Sc<sub>5</sub>Rh<sub>4</sub>Ag (P4/mmm); ML-r²SCAN; worst-axis resistivity scaling figure of merit ρ<sub>0</sub> × λ: 19.9 ×10⁻¹⁶ Ω m²
BaSn<sub>4</sub> (Cmcm); ML-r²SCAN; worst-axis resistivity scaling figure of merit ρ<sub>0</sub> × λ: 24.3 ×10⁻¹⁶ Ω m²
Ge<sub>2</sub>BiTe<sub>6</sub>As (P2<sub>1</sub>/m); ML-r2SCAN+rVV10; worst-axis resistivity scaling figure of merit ρ<sub>0</sub> × λ: 184 ×10⁻¹⁶ Ω m²
OsIr<sub>2</sub> (P3<sub>1</sub>12); ML-r²SCAN; worst-axis resistivity scaling figure of merit ρ<sub>0</sub> × λ: 8.1 ×10⁻¹⁶ Ω m²
CaNiGe<sub>3</sub> (Pbcm); ML-r²SCAN; worst-axis resistivity scaling figure of merit ρ<sub>0</sub> × λ: 47.3 ×10⁻¹⁶ Ω m²
Sr<sub>2</sub>MgIr<sub>4</sub>P<sub>3</sub> (P-4m2); ML-r²SCAN; worst-axis resistivity scaling figure of merit ρ<sub>0</sub> × λ: 26.1 ×10⁻¹⁶ Ω m²
Zr<sub>6</sub>Zn<sub>4</sub>Al (Cmcm); ML-r²SCAN; worst-axis resistivity scaling figure of merit ρ<sub>0</sub> × λ: 50.0 ×10⁻¹⁶ Ω m²
TiPAlN (P-3m1); ML-r²SCAN; worst-axis resistivity scaling figure of merit ρ<sub>0</sub> × λ: 133 ×10⁻¹⁶ Ω m²
Hf<sub>9</sub>Ge<sub>4</sub>Pt (P6<sub>3</sub>/mmc); ML-r²SCAN; worst-axis resistivity scaling figure of merit ρ<sub>0</sub> × λ: 41.1 ×10⁻¹⁶ Ω m²
Ca<sub>5</sub>Zn<sub>2</sub>Sn<sub>16</sub>Pd<sub>7</sub> (Fmmm); ML-r²SCAN; worst-axis resistivity scaling figure of merit ρ<sub>0</sub> × λ: 33.0 ×10⁻¹⁶ Ω m²
Re<sub>6</sub>RuOs (P-6m2); ML-r²SCAN; worst-axis resistivity scaling figure of merit ρ<sub>0</sub> × λ: 8.3 ×10⁻¹⁶ Ω m²
RhIrZn (Pm); ML-r²SCAN; worst-axis resistivity scaling figure of merit ρ<sub>0</sub> × λ: 17.5 ×10⁻¹⁶ Ω m²
Mg<sub>3</sub>ZnSi<sub>3</sub>AsPd<sub>12</sub> (P1); ML-r²SCAN; worst-axis resistivity scaling figure of merit ρ<sub>0</sub> × λ: 30.0 ×10⁻¹⁶ Ω m²
HfTaCu<sub>11</sub>Te<sub>19</sub>As<sub>4</sub> (I4mm); ML-r2SCAN+rVV10; worst-axis resistivity scaling figure of merit ρ<sub>0</sub> × λ: 124 ×10⁻¹⁶ Ω m²
HoNiMg4 (I4/mmm); ML-r²SCAN; worst-axis resistivity scaling figure of merit ρ<sub>0</sub> × λ: 22.1 ×10⁻¹⁶ Ω m²
SbTiRu4 (P4/mmm); ML-r²SCAN; worst-axis resistivity scaling figure of merit ρ<sub>0</sub> × λ: 30.2 ×10⁻¹⁶ Ω m²
Mg<sub>2</sub>Au<sub>3</sub>Ge<sub>2</sub> (R-3m); ML-r²SCAN; worst-axis resistivity scaling figure of merit ρ<sub>0</sub> × λ: 21.4 ×10⁻¹⁶ Ω m²
LaPdAg (Cmcm); ML-r²SCAN; worst-axis resistivity scaling figure of merit ρ<sub>0</sub> × λ: 25.3 ×10⁻¹⁶ Ω m²
Y<sub>4</sub>Hf<sub>3</sub>MnSn<sub>7</sub> (I-4m2); ML-r²SCAN; worst-axis resistivity scaling figure of merit ρ<sub>0</sub> × λ: 50 ×10⁻¹⁶ Ω m²
Mn<sub>3</sub>N (I-4); ML-r²SCAN; worst-axis resistivity scaling figure of merit ρ<sub>0</sub> × λ: 62 ×10⁻¹⁶ Ω m²
Ce₃AuN (C2/c); ML-r²SCAN; worst-axis resistivity scaling figure of merit ρ<sub>0</sub> × λ: 40.6 ×10⁻¹⁶ Ω m²
Ca<sub>3</sub>La<sub>8</sub>Sn<sub>21</sub>Ru (Pnma); ML-r²SCAN; worst-axis resistivity scaling figure of merit ρ<sub>0</sub> × λ: 86 ×10⁻¹⁶ Ω m²
La<sub>3</sub>CoNb (Pnna); ML-r²SCAN; worst-axis resistivity scaling figure of merit ρ<sub>0</sub> × λ: 33.1 ×10⁻¹⁶ Ω m²
Mo<sub>2</sub>Fe<sub>2</sub>IrPt<sub>3</sub> (P4/mmm); ML-r²SCAN; worst-axis resistivity scaling figure of merit ρ<sub>0</sub> × λ: 25.8 ×10⁻¹⁶ Ω m²